Machine-learning estimates, not calculations

[ML-predicted r²SCAN+rVV10] Ag(001) on a Ga-ended Ti2GaC(0001) substrate (remark: this method has passed no lab check, and failed one on pairs that react): ideal work of separation (W_sep) = 2.14 J/m^2
[ML-predicted r²SCAN+rVV10] Li2PdO2(001) grown on Cs2HgO2(110): separation work = 0.76 J/m^2
[ML-predicted r²SCAN+rVV10] SrHg(110) grown on SrCu2O2(100) (remark: this method failed a lab check: work of separation): separation work = 1.34 J/m^2
[ML-predicted r²SCAN+rVV10] P-3m1 Nd2O3(0001) on Cmc21 Al4CO4(110): separation work = 1.51 J/m^2